Estimated by a model fitted to DFT

formula	symmetry	case	theory	result
polar orthorhombic HfO2	-	Li substituting for Hf adjacent to Si at a site normally held by Hf	ML-estimated HSE06	association energy for Li_Hf(-1) + Si_Hf(0) → Li_Hf–Si_Hf(-1) 1.3 eV
α-Al2O3	R-3c	Sr substituting for Al paired with an extra, interstitial Li atom	ML-predicted HSE06	binding energy for Sr_Al(-1) + Li_i(-1) → Sr_Al–Li_i(-2) 0.24 eV
diamond cubic Si	-	complex of an extra, interstitial Cl atom and a H interstitial	ML-estimated HSE06	charge-conserving binding energy for Cl_i(+1) + H_i(-1) → Cl_i–H_i(0) 1.72 eV
wurtzite GaN	P63mc	Li on Ga's site next to interstitial Co	estimated HSE06	pair binding energy at total charge -1 1.93 eV